Estimates, from a fitted model

Worth remembering: Ba3(BO3)2 has an ML-estimated melting temperature T_m of 1505 K.
The ML-estimated enthalpy of formation from the elements of ZrBi2S5 takes the value -0.81 eV/at..
Re: ML-estimated Debye characteristic temperature of Ag0.8Rb0.2Br
It's 133 K.
Caption: CdAl0.1Ga1.9O4 unit cell. ML-estimated band gap: 4.3 eV.
Among its properties, Eu2ZnCuSe4 has an ML-estimated formation enthalpy of -1.47 eV/atom.
Subject: Bi8S9 ML-estimated thermal expansion coefficient α
Hi, the value is 14.6 10⁻⁶/K.
In Cs3Ta2AgSe12, ML-estimated energy gap is 1.8 electronvolts.
Regarding Cr0.99Ga0.01NbO4, its ML-estimated band gap is 2.4 electronvolts.
The ML-estimated volume per atom associated with LiCa0.98Mg0.02CrF6 is 12.1 Å^3.
Panel (b): Al2CuSiTe6, room-temperature ML-estimated thermal conductivity 1.56 W/(m K).
It is known that Fe0.93Ni0.07Se has an ML-estimated refraction index of 3.12.
The ML-estimated lattice thermal conductivity associated with Pr3Zn3Bi4 is 0.76 W/(m K).